These calculated values have been blurred a little, so none is exact

approximate r2SCAN run on 3C-SiC, diffusion of silicon-site tellurium via silicon vacancies, net charge 0 (remark: r2SCAN's barrier changed by +0.47 eV from the smaller supercell to the larger, so it may not be converged in the cell's size; The program warned of excitonic_instability at the lowest form or on the highest hop, so an electronic state may not be the lowest; At the highest saddle the closed shell isn't the lowest electronic state) finished: energy barrier for three-dimensional migration = 5.75 eV
approximate HSE06 run on InP, oxygen–oxygen complex (O_{P}–O_{P}) finished: E_b for O_{P}[1+] + O_{P}[1+] -> (O_{P}-O_{P})[2+] (energy cost of separating the pair) = 0.14 eV
approximate HSE06 run on ZnGaInO4 (P2/m), lithium–zinc complex (Li_{Zn}–Zn_{Ga}), an ordered alloy finished: E_b for Li_{Zn}[1-] + Zn_{Ga}[1-] -> (Li_{Zn}-Zn_{Ga})[2-] (energy cost of separating the pair) = -0.24 eV
approximate HSE06 run on zircon (ZrSiO4), aluminum–vacancy complex (Al_{Si}–V_{O}) finished: E_b for Al_{Si}[1-] + V_{O}[1-] -> (Al_{Si}-V_{O})[2-] (energy cost of separating the pair) = -0.27 eV